* pyrochlore Bi2Ir2O7 (100)/orthorhombic SiSe2 (010) interface: ML-r2SCAN+rVV10 with HSE06 band edges (remark: this method failed a lab check) electron Schottky barrier 0.51 eV